Predictions of a model fitted to DFT for known or invented materials (not first-principles results):

With ML-r²SCAN+rVV10, we obtain for amorphous La84Pt16 oxide (remark: a learned potential made the glass) a formation energy of -3.33 eV/atom. Calculations on Y8RuAg2 (space group P-4m2) with ML-DFT (r2SCAN) yield a plasma frequency of 1.59 eV.